Values estimated by a neural network for possibly hypothetical materials

At the ML-r2SCAN+rVV10 shifted to the HSE06 gap level, TlNbCl6 (Pmm2, #25) shows a threshold energy for direct absorption of 10 per micrometer of 3.32 eV.
According to ML-r2SCAN shifted to the HSE06 gap, K5AuP2 (P63/mmc, #194) has a threshold energy for direct absorption of 10 per micrometer of 2.25 eV.
At the ML-r2SCAN+rVV10 shifted to the HSE06 gap level, Ca3Sn2Te7 (P63, #173) shows a threshold energy for direct absorption of 10 per micrometer of 1.74 eV.
At the ML-r2SCAN shifted to the HSE06 gap level, Ra8Sr3CaW4O24 (Pmc21, #26) shows a threshold energy for direct absorption of 10 per micrometer of 5.05 eV.
According to ML-r2SCAN+rVV10 shifted to the HSE06 gap, BaNi2S3 (P-3m1, #164) has a threshold energy for direct absorption of 10 per micrometer of 2.23 eV.
According to ML-r2SCAN+rVV10 shifted to the HSE06 gap, TiAl5H6NO11 (C2, #5) has a threshold energy for direct absorption of 10 per micrometer of 5.57 eV.
At the ML-r2SCAN+rVV10 shifted to the HSE06 gap level, Na2Sr2IBr2Cl3 (P2/c, #13) shows a threshold energy for direct absorption of 10 per micrometer of 6.27 eV.
According to ML-r2SCAN+rVV10 shifted to the HSE06 gap, C15H20Cl2NIr (P21/m, #11) has a threshold energy for direct absorption of 10 per micrometer of 4.22 eV.
At the ML-r2SCAN shifted to the HSE06 gap level, barium hexafluorostannate (P2/c, #13) shows a threshold energy for direct absorption of 10 per micrometer of 8.52 eV.
At the ML-r2SCAN+rVV10 shifted to the HSE06 gap level, Cs5LaBi4Te10 (C2/m, #12) shows a threshold energy for direct absorption of 10 per micrometer of 2.25 eV.
At the ML-r2SCAN+rVV10 shifted to the HSE06 gap level, Ba2SbUTe6 (P212121, #19) shows a threshold energy for direct absorption of 10 per micrometer of 1.16 eV.
According to ML-r2SCAN shifted to the HSE06 gap, LaGa(AsO4)2 (I-4) has a threshold energy for direct absorption of 10 per micrometer of 5.99 eV.